A fitted model's guesses for materials that may not exist

ML-r²SCAN run on Si(100)–Hf2Cu interface, with interfacial Zn finished: γ_int = 0.01 J/m^2